These calculated values have been blurred a little, so none is exact.

Within the approximate PBE0 approximation, the (1-/2-) defect level above the top of the valence band for C on Si's site next to a vacancy of N in β-Si3N4 (P63/m) (remark: C_Si–v_N can rearrange into a lower defect) takes the value about 4.21 eV.
For O vacancy in monoclinic HfO2 (P21/c), the approximate PBE0 (1-/2-) defect level above the top of the valence band is about 6.20 eV.
We report the approximate DFT-r2SCAN highest solute-jump saddle-point energy Esp for migration of the O(F)–v(F) pair in fluorite-type CaF2 (No. 225, q = 0) as about 0.91 eV.
Q: What is the approximate r²SCAN+rVV10 with HSE06 band edges conduction band offset ΔEc (positive if lower in Bi2Te2S) for the 2D heterostructure TiNBr/Bi2Te2S (remark: unreliable, as it has next to no gap)? A: about -0.50 eV.
Within the approximate r²SCAN+rVV10 with HSE06 band edges approximation, the conduction band offset ΔEc (positive if lower in PtTeS) for Mo0.25W0.75S2 on PtTeS takes the value about 1.67 eV.
Using approximate r²SCAN+rVV10 with HSE06 band edges, we find that the valence band offset ΔEv (positive if lower in WSeS) for the 2D heterostructure WSeS/phosphorene (remark: this method failed a lab check: barrier for holes) is 0.6 eV.
